Machine-learning estimates, not calculations

* TiSi2 (010) (Fddd)/MnPt (101) junction: ML-r2SCAN+rVV10 work of separation 3.13 J/m²